To the reader: each result here is what a machine-learned model estimates the named functional would give, not a calculation or measurement. Some random noise has been added.

In the case of a single Bi atom replacing Ge placed at the NbN (rock salt)-on-Ge(001) interface (remark: an idealized interface), the interfacial dopant segregation energy from ML-estimated DFT (r2SCAN) is -1.25 eV.
Turning to a complex of an interstitial N atom and an interstitial Ru atom (N$_\text{i}$–Ru$_\text{i}$) in rutile germania (P4$_2$/mnm, No. 136), the ML-estimated hybrid DFT (HSE06) binding energy (positive if they attract) (between neutral defects) amounts to 4.1 eV.
The ML-estimated hybrid DFT (HSE06) binding energy (positive if they attract) (between neutral defects) for a Be–Re defect pair (Be_Ge–Re_Ge) in diamond-cubic Ge (Fd-3m) is 0.2 eV.
The ML-estimated DFT (r2SCAN) data give the relaxed film-substrate work of separation for K(110) bonded to TiAl-terminated Ti₃AlC(001) with C at a dose of 2.2e14 cm^-2 in between (remark: not checked against measurements) as about 0.61 J/m².
The ML-estimated hybrid DFT (HSE06) data give the neutral complex binding energy for 1L WS₂ with C at a site normally held by S sitting right next to the Nb adatom as about 3.0 eV.
ML-estimated DFT (r2SCAN) predicts the work of separation for an interface holding Cl at 7.5 atoms per nm² between Nb(110) and Ta-terminated Ta₂B(001) (remark: not checked against measurements) to be 0.3 J/m².
In ML-estimated r2SCAN+rVV10, the relaxed work of adhesion associated with the Ag(111)-on-HfSi(111) interface carrying an amount of C equivalent to 1/3 ML (remark: this method has passed no lab check, and failed one on pairs that react) is about 1.9 J/m².
Density functional theory with ML-estimated hybrid DFT (HSE06) puts the complex binding energy (isolated defects minus complex) for neutral pair from neutral constituents for a defect pair of carbon replacing silicon and interstitial zirconium in zinc-blende Si0.5Ge0.5 (ordered alloy structure) at 0.56 eV.
Method: ML-estimated hybrid DFT (HSE06); property: binding energy (positive if they attract) (between neutral defects); structure: a pair made of interstitial cobalt and selenium substituting for carbon (Co_i–Se_C) in 4H-silicon carbide; value: 0.5 eV.
Our ML-estimated hybrid DFT (HSE06) estimate of the binding energy (positive if they attract) (between neutral defects) for B on Zn's site next to interstitial Co in cubic ZnS is 1.9 eV.
We consider a single Ag interstitial attached to a vacancy with one Al on neighbouring lattice sites in α-Ge, for which the ML-estimated hybrid DFT (HSE06) interstitial detachment energy (cost of moving the added interstitial far from the cluster, all species neutral) is about 3.1 eV.
[ML-estimated hybrid DFT (HSE06)] The pair binding energy (neutral pair from neutral constituents, positive if bound) for a defect pair of substitutional Be and substitutional vanadium in diamond cubic Si is about 1.8 eV.
If ML-estimated hybrid DFT (HSE06) is used for Ta on Cu's site next to interstitial Mn in Cu2O (Pn-3m), the resulting binding energy (positive if they attract) (between neutral defects) is about 3.00 eV.
For Pt at an interstitial site at the interface of Si(111) with an overlayer of CaGe₂ (remark: an idealized interface), the interface segregation energy (referenced to the dopant inside the semiconductor, negative if the best interface site attracts it) at the ML-estimated DFT (r2SCAN) level of theory is -1.4 eV.
If you need the work of separation after relaxation for an overlayer of W(110) on N-terminated tungsten carbide-structured TaN(10-12) with F at a coverage of 3/4 ML at the buried interface (remark: not checked against measurements), ML-estimated DFT (r2SCAN) gives 0.43 J/m².
Property: relaxed work of separation; system: RuAl(110) on TiC(001) with 5.4 atoms/nm² of F between them (remark: this method has passed no lab check, and failed one on pairs that react); ML-estimated r2SCAN+rVV10 value: about 1.0 J/m².
Our ML-estimated DFT (r2SCAN) estimate of the dopant segregation energy for the VIr/SiGe(001) heterointerface hosting an extra Zn atom between lattice sites (remark: an idealized interface) is about -2.1 eV.
